Machine-learned estimates follow: all values approximate what the named method would give, and none is a calculation or measurement. Some random noise has been added.

Using surrogate r2SCAN, we find that the interface segregation energy (lowest-energy interface site minus semiconductor bulk site) for substitutional Al on the Si site placed at the amorphous Ta0.8Zr0.2O2.4-on-SiGe3(001) interface (remark: an idealized interface; a learned potential made the glass) is about -0.8 eV.
At the surrogate r2SCAN level, the bulk-to-interface transfer energy (dopant energy at the best interface site minus that in the semiconductor) for the Sb_Si substitutional defect at the boundary between Si(001) and a film of TaGe2 (remark: an idealized interface) is -0.6 eV.
The table lists the surrogate r2SCAN energy of segregation (dopant at the optimal interface site minus dopant in the semiconductor) for the NbGe2 (CrSi2 type)/Si(111) interface with substitutional B on the Si site (remark: an idealized interface) as about -0.9 eV.
With exchange and correlation described by surrogate r2SCAN, the segregation energy per atom (most stable interface position minus a position inside the semiconductor) for the Mg_Si substitutional defect in the interfacial region of Pt3Si (cementite type)/SiGe(110) (remark: an idealized interface) is about -2.34 eV.
At the surrogate r2SCAN level, the solute segregation energy (energy with the dopant at its preferred interface site less that with it in the semiconductor) for an interstitial Nb atom at the interface of Ge(001) with an overlayer of Rh (remark: an idealized interface) is about -3.4 eV.
[surrogate r2SCAN] The segregation energy (energy change on moving the dopant from inside the semiconductor to its most stable interface site) for the Mg-on-Ge substitution at an interface site in the PdIn (CsCl type)/Ge(001) stack (remark: an idealized interface) is -2.2 eV.
For Sb on the Si sublattice in the interfacial region of Nb2Se (relaxed from COD 2106860)/Si(001) (remark: an idealized interface), the surrogate r2SCAN interfacial segregation energy is -1.21 eV.
Based on surrogate r2SCAN, the segregation energy per dopant atom for the Al/Si(111) heterointerface hosting the Li interstitial (remark: an idealized interface) is estimated at about -0.6 eV.
As for substitutional Be at the interface between Sc3Si5 and SiGe(110) (remark: an idealized interface), the interfacial segregation energy (energy at the preferred interface site, taking the semiconductor interior as zero) with surrogate r2SCAN comes out at -1.3 eV.
What does surrogate r2SCAN give for the segregation energy of substitutional Be sitting between the GdSi film and the Si(110) surface (remark: an idealized interface)? -2.3 eV.
The value we adopt for the surrogate r2SCAN interfacial segregation energy (energy at the preferred interface site, taking the semiconductor interior as zero) of the Y3Si5/Ge(001) heterointerface hosting the B_i defect (remark: an idealized interface) is about -3.74 eV.
